Properties predicted by machine learning:

With ML-r2SCAN, we obtain for the (111) surface plane of orthorhombic Ba₃LaP₃O₁₂ in No. 73 an ionisation energy of 5.17 eV.
With ML-r²SCAN+rVV10, we obtain for the (311) surface of BiInAl2S6 in C2/c an ionisation energy of 6.41 eV.
With ML-r2SCAN, we obtain for the (510) surface plane of orthorhombic Li₂Ge₃O₇ in No. 36 an ionisation energy of 6.99 eV.
Calculations on the (0001) surface plane of rhombohedral NaIrSe₂ in No. 166 with ML-r²SCAN+rVV10 yield an ionisation energy of 2.02 eV.
With ML-r2SCAN, we obtain for the (103) surface plane of tetragonal Rb₃Mg₂Br₇ in No. 139 an ionisation energy of 6.32 eV.
With ML-r2SCAN, we obtain for the (100) surface plane of monoclinic CaAg₂(SeO₃)₂ in No. 12 an ionisation energy of 5.68 eV.
With ML-r²SCAN+U, we obtain for the (110) surface plane of orthorhombic nickel gallate (NiGa₂O₄) in No. 74 an ionisation energy of 5.90 eV.
Calculations on the (121) surface plane of orthorhombic LiCaP in No. 44 with ML-r2SCAN yield an ionisation energy of 3.69 eV.
With ML-r2SCAN, we obtain for the (212) surface plane of triclinic GdAlBr₆ in No. 2 an ionisation energy of 7.60 eV.
Calculations on the (101) surface plane of orthorhombic ordered ZrSe₀.₂₅S₁.₇₅ in No. 46 with ML-r²SCAN+rVV10 yield an ionisation energy of 6.26 eV.
With ML-r²SCAN+rVV10, we obtain for the (30-1) surface of PrGd3S6 in P21/m (remark: 4f levels left out) an ionisation energy of 6.08 eV.
Calculations on the (100) surface plane of cubic K₃Np₄O₁₂ in No. 229 with ML-r2SCAN yield an ionisation energy of 3.49 eV.